# Surrogate-model predictions for materials that may not exist

ML-r²SCAN+rVV10 gives amorphous Ta₀.₆₂Ti₀.₂₂Te₀.₁₆O₂.₃₁ (remark: a learned potential made the glass) a density of 6.6 g/cm³.

ML-r²SCAN predicts that Bi₇AlO₁₂ (P1̄, no. 2) has an electronic permittivity by r2SCAN of 5.3.

ML-GGA-PBEsol gives Sc₅ZnB₄N₄ (R3̄m, no. 166) a phonon-limited resistivity at 300 K of 28 μΩ cm.

ML-r²SCAN+rVV10 predicts that a TlSbTe₂(0001)/Na₂Te(111) stack (remark: this method failed a lab check) has a work of separation of 0.4 J/m².

ML-HSE predicts that C on the As site in Ba₂Sr₃As₄ (P2₁/c, no. 14) (remark: further charges may be stable) has a transition level above valence band (0/-1) of 1.0 eV.

ML-r²SCAN predicts that the CoNbO₄ (101̄) surface (C2/m, no. 12) has a surface energy of 1.2 J/m².

ML-r²SCAN with HSE06's shift gives amorphous Y₀.₆₆Ti₀.₂₁La₀.₁₃O₁.₆ (remark: a learned potential made the glass; this method failed a lab check) a predicted Tauc gap of 4.6 eV.

ML-r²SCAN predicts that the (001) facet of hafnium monosilicide (HfSi) (P2₁/m, no. 11) has a work function of 3.6 eV.

ML-r²SCAN gives BaWCO6 (Cm) an electron effective mass of 3 electron masses.

ML-r²SCAN with HSE06 band edges predicts that c-BN(001) covered by YGe (remark: this method failed a lab check) has an electron barrier of 3.5 eV.

ML-r²SCAN predicts that Ba₂Ra₆Pr₄Ru₃PtO₂₄ (Pmm2, no. 25) has a bulk modulus of 122 GPa.

ML-r²SCAN+rVV10 predicts that single-layer WSe₂ on a Ni(111) electrode has a unrelaxed work of separation of 1.1 J/m².

ML-r²SCAN+rVV10 with HSE06 band edges predicts that Cu₃VSe₄(100) grown on NbO₂(100) has a valence offset (film less substrate) of 0.1 eV.

ML-HSE predicts that C on the N site in Be₅O₂N₂ (P6₃/mmc, no. 194) (remark: further charges may be stable) has a transition level above valence band (+1/0) of 0.8 eV.

ML-r²SCAN predicts that ZrZn (P4/mmm, no. 123) has a shear modulus of 46 GPa.

ML-r²SCAN and r²SCAN+rVV10 predicts that CdTeAsO2 (P-1) has a static dielectric constant of 12.